A fitted model's guesses for materials that may not exist (not first-principles results):

crystal & space group & case & functional & result \\
\hline
triclinic Sc3Ga2GeB3Te11 & P-1, No. 2 & - & ML-r²SCAN+rVV10 & r2SCAN-BTE orientationally averaged lattice thermal conductivity at 300 K in the isotopically pure limit 1.6 W/(m K) \\
triclinic BaSrLaBiO6 & P-1, No. 2 & at 300 K & ML-r2SCAN & κ_lat without phonon-isotope scattering 1.5 W/(m K) \\
monoclinic NaHgAlTe3 & Cm, No. 8 & at 300 K & ML-r²SCAN+rVV10 & κ_lat without phonon-isotope scattering 0.6 W/(m K) \\
orthorhombic Ca4La3NdAs4O4 & Amm2, No. 38 & at 300 K & ML-r2SCAN & κ_lat without phonon-isotope scattering 3 W/(m K) \\
Mg2GeO4 & Imma & - & ML-r2SCAN & r2SCAN-BTE orientationally averaged lattice thermal conductivity at 300 K in the isotopically pure limit 21 W/(m K) \\
tetragonal LiZn2CoMn2O8 & P4_32_12, No. 96 & temperature: 300 & ML-r2SCAN & r2SCAN-BTE orientationally averaged lattice thermal conductivity at 300 K in the isotopically pure limit 18 W/(m K) \\
rhombohedral KLuSe2 & R-3m, No. 166 & at 300 K & ML-r²SCAN+rVV10 & κ_lat without phonon-isotope scattering 5 W/(m K) \\
Ca3Cd(O2)4 & R-3 & at 300 K & ML-r2SCAN & κ_lat without phonon-isotope scattering 7 W/(m K) \\
orthorhombic KLuMo2O8 (potassium lutetium double molybdate) & Pbcn, No. 60 & at 300 K & ML-r2SCAN & κ_lat without phonon-isotope scattering 1.2 W/(m K) \\
orthorhombic Sr2BN2H & Pnma, No. 62 & at 300 K & ML-r2SCAN & κ_lat without phonon-isotope scattering 3 W/(m K) \\
orthorhombic Na5VO5 & Pbcm, No. 57 & - & ML-r2SCAN & r2SCAN-BTE orientationally averaged lattice thermal conductivity at 300 K in the isotopically pure limit 2.0 W/(m K) \\
triclinic Tl2NpGeS4 & P1, No. 1 & temperature: 300 & ML-r2SCAN & r2SCAN-BTE orientationally averaged lattice thermal conductivity at 300 K in the isotopically pure limit 0.6 W/(m K) \\